Estimated by a model fitted to DFT

- rhombohedral PtCoO2 (01-12) with a tetragonal Mo2N (001) overlayer: ML-r2SCAN+rVV10 work of separation 2.76 J/m²
- tetragonal Zr9S2 (001) with a tetragonal ZrS (001) overlayer: ML-r2SCAN+rVV10 work of separation 1.88 J/m²
- orthorhombic SiSe2 (110) with a cubic V (110) overlayer: ML-r2SCAN+rVV10 (remark: this method failed a lab check: work of separation) work of separation 1.53 J/m²
- cubic CoSi (100) with a tetragonal Ta4N5 (001) overlayer: ML-r2SCAN+rVV10 work of separation 2.32 J/m²
- monoclinic Hf2Te (001) with an orthorhombic HfSi2 (001) overlayer: ML-r2SCAN+rVV10 work of separation 1.94 J/m²
- hexagonal WC (10-11) with a tetragonal La2BiO2 (103) overlayer: ML-r2SCAN+rVV10 work of separation 1.89 J/m²
- hexagonal Pm (0001) with a cubic Cu (111) overlayer: ML-r2SCAN+rVV10 work of separation 2.81 J/m²
- film of Ta (110) on KCl (001): ML-r2SCAN+rVV10 (remark: this method failed a lab check: a work of adhesion's change between two substrates) work of separation 0.41 J/m²
- hexagonal Be (10-11) with a hexagonal ThNi2 (10-10) overlayer: ML-r2SCAN+rVV10 work of separation 4.31 J/m²
- tetragonal Cu2ZnGeS4 (001) with a TiO2 (112) [I4_1/amd] overlayer: ML-r2SCAN+rVV10 work of separation 0.53 J/m²
- cubic Au (100) with a hexagonal Pm (0001) overlayer: ML-r2SCAN+rVV10 work of separation 3.26 J/m²
- orthorhombic CdP2 (100) with a cubic Cu3VS4 (110) overlayer: ML-r2SCAN+rVV10 work of separation 0.83 J/m²
- orthorhombic ZrO2 (210) with a hexagonal V2AlC (0001) overlayer: ML-r2SCAN+rVV10 (remark: this method failed a lab check: work of separation) work of separation 2.1 J/m²
- orthorhombic Ag3PS4 (010) with a hexagonal MoC (11-20) overlayer: ML-r2SCAN+rVV10 (remark: this method failed a lab check: work of separation) work of separation 1.93 J/m²
- orthorhombic Pd2B (010) with an orthorhombic Ag3Sn (001) overlayer: ML-r2SCAN+rVV10 work of separation 2.57 J/m²
- cubic Li (100) with a cubic Fe (100) overlayer: ML-r2SCAN+rVV10 work of separation 2.19 J/m²